Rough figures, taken from calculations and perturbed at random

Q: What does approximate HSE06 give for W on the Hf sublattice paired with a single Ca atom replacing Hf at nearest-neighbour distance in monoclinic HfO2 (remark: the host may rearrange around Ca_Hf–W_Hf(+2); the host may rearrange around Ca_Hf(0))?
A: The fixed-charge binding energy (q = +2) is 0 eV.